Estimated by a model fitted to DFT

1. sodium azide (01$\bar{1}$2)/strontium bismuth tantalate (100) stack: ML-estimated r2SCAN+rVV10 W$_{sep}$ 0.66 J/m²